Predictions of a model fitted to DFT for possibly hypothetical materials (not simulated directly)

- hexagonal CaGeN₄Sr₃ (P-62c): ML-DFT (r2SCAN) estimated band gap E_g 1.1 eV
- Zn3Mn on amorphous Al2O3: ML-DFT (r2SCAN) (remark: a learned potential made the glass; this method failed a lab check) EWF 3.8 eV
- 1L PbI₂ contacted by Ag(100): ML-r²SCAN+rVV10 with HSE06 band edges (remark: this method failed a lab check) n-SBH -0.2 eV
- melt-quenched amorphous Ta₀.₆₈Si₀.₂₆Ti₀.₀₆Ox: ML-DFT (r2SCAN) (remark: a learned potential made the glass) static k value 13
- Ca3Ag2Bi4 (C2/m): ML-r²SCAN+rVV10 G-modulus 17 GPa
- β-Ga₀.₇₅Al₁.₂₅O₃/β-Al₁.₅In₀.₂₅Ga₀.₂₅O₃ heterojunction, coherently strained to (001)-oriented β-Ga₂O₃: an ML model of a dielectric-dependent hybrid + SOC (remark: this method failed a lab check) valence band offset E_v(β-Al₁.₂₅Ga₀.₇₅O₃) − E_v(β-Al₁.₅In₀.₂₅Ga₀.₂₅O₃) 0.1 eV
- rhombohedral tricalcium diborate (R-3c), silicon-for-boron substitution: ML-r²SCAN with HSE06 band edges (remark: further charges may be stable) (−/0) CTL above the VBM 3.8 eV
- Mo(110)–YVO₄(110) interface: ML-r²SCAN+rVV10 with HSE06 band edges n-SBH 0.4 eV
- orthorhombic Ce₂Fe₄P₁₆PrTc₈(0 1 1) surface (Cmmm): ML-DFT (r2SCAN) surface energy γ 1.5 J m-2
- triclinic C₈H₁₉N₃O₂SSn₂(0 1 2) surface (P-1), from the bulk band edges: ML-r²SCAN+rVV10 ionization energy 5.3 eV
- Mg3Ga3TaSi2O14 (P321): ML-r²SCANh (remark: without LO-TO splitting) highest Γ-point phonon frequency 1041 1/cm
- Ag2Ba2O3 (C2/c): ML-DFT (r2SCAN) hole eff. mass 4 m_0
- cubic GeHf₇Nb₁₄Sb₁₄ (I-43m): ML-r²SCAN+rVV10 estimated band gap E_g 0.0 eV
- triclinic B₆Be₅Li₈O₁₈ (P-1), oxygen monovacancy: ML-DD-RSH-CAM (remark: further charges may be stable) (0/+) CTL above the VBM 5.5 eV
- orthorhombic Cu₃Nb₂(0 1 1) surface (Immm): ML-DFT (r2SCAN) vacuum work function 4.3 eV
- tetragonal zirconium(IV) carbonate(1 0 1) surface (P4₂/nmc): ML-DFT (r2SCAN) ionization energy 7.7 eV
- orthorhombic Al₄La₃(0 1 1) surface (Fdd2): ML-DFT (r2SCAN) surface energy γ 1.0 J m-2
- melt-quenched amorphous Hf₀.₆₆Zr₀.₁₅Sc₀.₁₃Lu₀.₀₆Ox: ML-r²SCAN+rVV10 (remark: a learned potential made the glass) energy of formation from the elements -3.7 eV/atom
- crystalline W3Ag on amorphous HfO2 with 2 O/nm² between them: ML-DFT (r2SCAN) (remark: a learned potential made the glass) unrelaxed work of adhesion 2.8 J m-2
- monoclinic indium selenide chloride (P2₁/c), chromium-for-indium substitution: an ML model of the study of a defect (r²SCAN+rVV10, against HSE06's band edges) (remark: further charges may be stable) formation energy of the defect with the Fermi level at mid-gap, under growth conditions that favour it 1.4 eV
- amorphous As42Sr28Mg25Ti5 oxynitride with 21% N: an ML model of a learned potential density ρ 4.0 g/cm3
- CaFe4Co2B2 (P42/mcm), (102) surface: ML-DFT (r2SCAN) vacuum work function 3.7 eV
- PbHfO3/Ca0.5Pb0.5Sn0.5Ti0.5O3 on LSAT(001): an ML model of a dielectric-dependent hybrid + SOC (remark: this method failed a lab check) conduction band offset E_c(Ca₀.₅Pb₀.₅Sn₀.₅Ti₀.₅O₃) − E_c(PbHfO₃) 0.6 eV
- InP₀.₁₈₇₅As₀.₈₁₂₅/In₀.₁₂₅Al₀.₄₃₇₅Ga₀.₄₃₇₅Sb heterojunction, coherently strained to (001)-oriented Al₀.₆₂₅Ga₀.₃₇₅Sb: ML-HSE06 + SOC (remark: this method failed a lab check) conduction band offset E_c(In₀.₁₂₅Al₀.₄₃₇₅Ga₀.₄₃₇₅Sb) − E_c(InAs₀.₈₁₂₅P₀.₁₈₇₅) 1.2 eV
- cubic KMgF₃(100) deposited on cubic SiC₂N₄(111): ML-r²SCAN+rVV10 (remark: this method failed a lab check) ideal work of separation (W_sep) 0.8 J m-2
- YSc₀.₅Al₀.₅O₃/Ag₀.₅Na₀.₅SbO₃ heterojunction, coherently strained to (001)-oriented NaSbO₃: an ML model of a dielectric-dependent hybrid + SOC (remark: this method failed a lab check) valence band offset E_v(YAl₀.₅Sc₀.₅O₃) − E_v(Na₀.₅Ag₀.₅SbO₃) -0.8 eV
- Ir(001) on HfSiO4(100) (zircon structure): ML-r²SCAN+rVV10 (remark: this method failed a lab check) separation work 1.3 J m-2
- MoRu on an amorphous HfO₂ substrate, with 2 O/nm² at the interface: ML-DFT (r2SCAN) (remark: a learned potential made the glass) unrelaxed work of adhesion 2.8 J m-2
- Ba4La8Co3Cu9 (C2): ML-DFT (r2SCAN) bulk elastic modulus 30 GPa
- monoclinic C₁₂H₇N₃OS (Cc): ML-r²SCAN+rVV10 conduction-band effective mass 6 m_0
- cubic chromium metal (Im-3m), dilute Ag impurity: ML-DFT (r2SCAN) solution energy E_sol (elemental solute reference) 1.9 eV
- orthorhombic Ca₂Ge₃Zn₂ (Cmcm): ML-DFT (r2SCAN) G-modulus 40 GPa